Estimated by a model fitted to DFT

## fluorite CaF2, vacancy–Ga complex (V_F–Ga_F)
estimated HSE06 results
pair binding energy for EF at midgap (positive if bound): 1.39 eV

## diamond (C), Pd–Cl complex (Pd_C–Cl_C)
ML-HSE06 results
pair binding energy for (Cl_C–Pd_C)′′′ from Cl_C′ + Pd_C′′ (positive if bound): 3.63 eV